amorphous SiNH (atomic ratio Si:N:H = 80:12:8, 2.251 g/cc); ML-r2SCAN with HSE06's shift (remark: a learned potential made the glass; this method failed a lab check); n at 633 nm 3.86